ML-r2SCAN+rVV10 with HSE06 band edges predicts that cubic CsAu (110) on monoclinic HfO2 (10-1) has a valence offset (film less substrate) of 2.47 eV. ML-HSE06 hybrid DFT predicts that a-Si27.8Mg7.7Y3.1O48.5N12.9 (remark: a learned potential made the glass) has a predicted gap with tail states of 4.68 eV. ML-r2SCAN meta-GGA predicts that Co2 Ni2 Sb3 Ta12 Y1 (No. 38) has a formation energy of -0.24 eV/atom. ML-r2SCAN+rVV10 predicts that dimer-phase Cs3Sb2I9 has a hole mass of 1.06 m_e.